Surrogate-model predictions

- Li2CeP2 (0001) on RuGa2 (010): ML-predicted r2SCAN+rVV10 work of separation per unit area 1.39 J/m2
- Y2BiO2 (103) on Os (10-10): ML-predicted r2SCAN+rVV10 work of separation per unit area 2.34 J/m2
- NbB (111) on Ba2SnO4 (001): ML-predicted r2SCAN+rVV10 (remark: this method failed a lab check: work of separation) work of separation per unit area 0.99 J/m2
- I4/mmm La2O2Te(101) on R-3m RbLuSe2(0001): ML-predicted r2SCAN+rVV10 work of separation per unit area 0.82 J/m2
- P4132 Ta3Al2C(100) on Fm-3m Cs2PtCl6(100): ML-predicted r2SCAN+rVV10 (remark: this method failed a lab check: work of separation) work of separation per unit area 0.72 J/m2
- YbHg (110) on MnPt (110): ML-predicted r2SCAN+rVV10 work of separation per unit area 2.53 J/m2
- Na (110) on Ti3AlC2 (0001): ML-predicted r2SCAN+rVV10 work of separation per unit area 1.26 J/m2
- Cu (110) on hexagonal CdS (11-20): ML-predicted r2SCAN+rVV10 (remark: this method failed a lab check: work of separation) work of separation per unit area 1.43 J/m2
- TiSe (10-10) on MoC (11-20): ML-predicted r2SCAN+rVV10 work of separation per unit area 2.39 J/m2
- Rh (100) on RuAl (110): ML-predicted r2SCAN+rVV10 work of separation per unit area 4.86 J/m2
- Nb3S4 (10-10) on ε-GaSe (0001): ML-predicted r2SCAN+rVV10 (remark: this method failed a lab check: work of separation) work of separation per unit area 0.76 J/m2
- Pd16S7 (110) on Ca3PN (110): ML-predicted r2SCAN+rVV10 (remark: this method failed a lab check: work of separation) work of separation per unit area 2.35 J/m2
- LaMg2 (110) on CaCl2 (110): ML-predicted r2SCAN+rVV10 (remark: this method failed a lab check: work of separation) work of separation per unit area 0.61 J/m2
- SrZnF4 (001) on Mg3NF3 (100): ML-predicted r2SCAN+rVV10 work of separation per unit area 0.89 J/m2
- Au (110) on Nb5Te4 (100): ML-predicted r2SCAN+rVV10 work of separation per unit area 1.15 J/m2
- Ta2C (10-10) on FeNi (100): ML-predicted r2SCAN+rVV10 work of separation per unit area 4.92 J/m2
- SrTiO3 (110) on Ca3SiO (001): ML-predicted r2SCAN+rVV10 work of separation per unit area 1.11 J/m2
- Hf (0001) deposited on PtCoO2 (01−12) (delafossite type): ML-predicted r2SCAN+rVV10 (remark: this method has passed no lab check, and failed one on pairs that react) interface separation energy 4.46 J/m2
- MoB (001) on Sb (0001): ML-predicted r2SCAN+rVV10 work of separation per unit area 1.4 J/m2
- TmIn3 (110) on Al (110): ML-predicted r2SCAN+rVV10 work of separation per unit area 1.62 J/m2
- Sr2Nb5O9 (001) on LuMg (100): ML-predicted r2SCAN+rVV10 work of separation per unit area 2.42 J/m2
- CoGe (100) on V3Sn (100): ML-predicted r2SCAN+rVV10 work of separation per unit area 3.99 J/m2
- P21/m MoTe2(001) on Pmc21 AlGaN2(010) [wurtzite (10-10)]: ML-predicted r2SCAN+rVV10 (remark: this method failed a lab check: work of separation) work of separation per unit area 0.45 J/m2
- Pd3Te2 (010) on ScS (100): ML-predicted r2SCAN+rVV10 work of separation per unit area 1.39 J/m2